Machine-learning estimates, not calculations

Compound, Space group, Case, Functional, Result
ZB GaAs, -, rhenium–silicon defect pair (Re_Ga–Si_As), estimated HSE06, "pairing energy (Re_Ga^{0} + Si_As^{-1} ⇌ (Re_Ga–Si_As)^{-1}, positive if bound) 0.2 eV"
zinc-blende ZnSe, "F-43m, No. 216", "iron diffusing interstitially, q = +2", ML-predicted HSE06, migration barrier 0.7 eV
diamond-cubic Ge, -, gallium–zinc defect pair (Ga_Ge–Zn_Ge), ML-estimated HSE06, "pairing energy (Ga_Ge^{-1} + Zn_Ge^{-2} ⇌ (Ga_Ge–Zn_Ge)^{-3}, positive if bound) -0.88 eV"
TiO2, P42/mnm, "Mn migration by the interstitial mechanism, rutile, charge +4", estimated r2SCAN, migration barrier 1.26 eV